Rough figures, taken from calculations and perturbed at random

* monoclinic HfO2 [P21/c], In on Hf's site next to Nb on Hf's site: approximate HSE association energy (neutral defects, > 0 is attractive) 3.33 eV